Estimates from a network trained on simulations for materials that may not exist (not calculations):

- Na0.5K0.5TaO3/Pb0.5Ba0.5TiO3, coherently strained to (001)-oriented La0.5Y0.5ScO3: an ML model of a dielectric-dependent hybrid with spin–orbit coupling (remark: this method failed a lab check) hole barrier from the first layer into the second -0.9 eV
- PbZrO3/BiLu0.5Ga0.5O3, coherently strained to (001)-oriented PrScO3: an ML model of a dielectric-dependent hybrid with spin–orbit coupling (remark: this method failed a lab check) hole barrier from the first layer into the second 0.0 eV
- BaTiO3/PbTiO3, coherently strained to (001)-oriented K0.5Ag0.5TaO3: an ML model of a dielectric-dependent hybrid with spin–orbit coupling (remark: this method failed a lab check) hole barrier from the first layer into the second -0.9 eV
- SrSn0.25Zr0.75O3/SrZrO3, coherently strained to (001)-oriented KTaO3: an ML model of a dielectric-dependent hybrid with spin–orbit coupling (remark: this method failed a lab check) hole barrier from the first layer into the second -0.1 eV
- β-Ga1.25Al0.75O3/β-Al1.25In0.5Ga0.25O3, coherently strained to (010)-oriented β-Al1.5In0.5O3: an ML model of a dielectric-dependent hybrid with spin–orbit coupling (remark: this method failed a lab check) hole barrier from the first layer into the second 0.2 eV
- β-Al0.25In0.5Ga1.25O3/β-In0.25Al0.75GaO3, coherently strained to (001)-oriented β-Al0.25Ga1.75O3: an ML model of a dielectric-dependent hybrid with spin–orbit coupling (remark: this method failed a lab check) hole barrier from the first layer into the second 0.2 eV
- YSc0.5Al0.5O3/KTaO3, coherently strained to (001)-oriented KTaO3: an ML model of a dielectric-dependent hybrid with spin–orbit coupling (remark: this method failed a lab check) hole barrier from the first layer into the second 0.0 eV
- Ba0.5Ca0.5Sn0.5Ti0.5O3/CaSn0.5Ge0.5O3 on SrHf0.25Ti0.75O3(001): an ML model of a dielectric-dependent hybrid with spin–orbit coupling (remark: this method failed a lab check) hole barrier from the first layer into the second 0.1 eV
- SrGeO3/Sr0.5Ca0.5Zr0.5Hf0.5O3 on SrTiO3(001): an ML model of a dielectric-dependent hybrid with spin–orbit coupling (remark: this method failed a lab check) hole barrier from the first layer into the second 0.4 eV
- La0.5Y0.5ScO3/BaTiO3 on BaSn0.25Ti0.75O3(001): an ML model of a dielectric-dependent hybrid with spin–orbit coupling (remark: this method failed a lab check) hole barrier from the first layer into the second -0.3 eV
- PbTi0.5Sn0.5O3/Ag0.5K0.5SbO3, coherently strained to (001)-oriented AgTa0.25Nb0.75O3: an ML model of a dielectric-dependent hybrid with spin–orbit coupling (remark: this method failed a lab check) hole barrier from the first layer into the second 0.4 eV
- Ag0.5Na0.5NbO3/KNb0.5Ta0.5O3, coherently strained to (001)-oriented YScO3: an ML model of a dielectric-dependent hybrid with spin–orbit coupling (remark: this method failed a lab check) hole barrier from the first layer into the second 0.7 eV
- Na0.5K0.5NbO3/LaIn0.25Ga0.75O3, coherently strained to (001)-oriented CaZrO3: an ML model of a dielectric-dependent hybrid with spin–orbit coupling (remark: this method failed a lab check) hole barrier from the first layer into the second 0.2 eV
- KTaO3/LaScO3, coherently strained to (001)-oriented KTa0.5Nb0.5O3: an ML model of a dielectric-dependent hybrid with spin–orbit coupling (remark: this method failed a lab check) hole barrier from the first layer into the second -0.1 eV
- β-Al0.5In0.25Ga1.25O3/β-Al0.75Ga1.25O3 on β-Al1.5In0.5O3(010): an ML model of a dielectric-dependent hybrid with spin–orbit coupling (remark: this method failed a lab check) hole barrier from the first layer into the second 0.1 eV
- BaZrO3/YLuO3, coherently strained to (001)-oriented PbHfO3: an ML model of a dielectric-dependent hybrid with spin–orbit coupling (remark: this method failed a lab check) hole barrier from the first layer into the second -0.8 eV